Estimates, from a fitted model

Columns: ML-estimated Debye temperature [kelvin]; ML-estimated thermal conductivity κ [W/(m K)]; ML-estimated mean atomic volume [Å³ per atom]; ML-estimated melting point [K]; ML-estimated formation enthalpy [eV/atom]
HoGe3Ni | 296 20 17.67 1341 -0.60
IrBe | 428 120 10.79 2358 -0.51
As3Ni3H2AgO12 | 417 2.4 11.05 1204 -1.32
IrSi0.96Ge0.04 | 305 14 13.95 1876 -0.67
Co0.21Ag0.79S2 | 258 0.9 19.39 906 -0.20
Rh0.3Ru0.7 | 513 90 13.58 2225 0.01
Tb2ZrNi4As4 | 335 11 16.26 1739 -0.96
Ga4Mo2Hf | 374 14 15.84 1718 -0.35
Pr2Cu5Ag5 | 230 25 17.69 1140 -0.15
Ag0.03Li0.27TaS2 | 254 2.6 18.56 1682 -1.25
Ru2Os12Ir3Er | 403 38 14.64 2762 -0.09
SrRu2As1.99P0.01 [I4/mmm, no. 139] | 268 16 19.41 1712 -0.69
SrPtGa3 [I4mm] | 255 26 20.2 1233 -0.69
ZrP0.5As1.08Se0.39 [P4/nmm, no. 129] | 376 5.8 18.88 1729 -1.13
LuSb2Au | 179 18 23.2 1277 -0.64
CuLiKSi4O10 | 456 3.2 13.00 1325 -2.74
K0.76Ti0.24 | 115 28 56.9 488 0.16
Ge1.5Si0.5Al20.2 | 414 63 16.86 883 -0.06
LaSAg2 | 208 23 21.8 1511 -0.99
NaAl0.92Ga0.08Si | 372 3.7 21.5 1019 -0.19
ScAs2 | 362 12 18.96 1436 -0.89
Sr2.85Ba0.15ZnPtO6 | 390 1.5 13.79 1835 -2.30
Sr2Cu2NiGe2O2 | 303 17 16.15 1350 -1.20
HgCuK2I5 | 109 0.35 37.9 656 -0.90